These calculated values have been blurred a little, so none is exact

α-Al2O3 (space group R-3c), substitutional carbon on the oxygen sublattice paired with substitutional silicon on the aluminum sublattice; approximate HSE06; thermodynamic -1/-3 level above the valence band: 7.38 eV
monoclinic HfO2 (space group P21/c), Sc at a site normally held by Hf with one Ti atom in place of a host Hf atom as its nearest neighbour; approximate HSE06; binding energy in the neutral charge state: -0.14 eV
diamond cubic Si (space group Fd-3m), fluorine atom at an interstitial site beside an Au_Si substitution; approximate HSE06; (0/-1) level measured from the valence band maximum: 1.26 eV
4H-SiC, O on C's site next to Sc on Si's site; approximate HSE06; +1/0 level relative to the VBM: 3.15 eV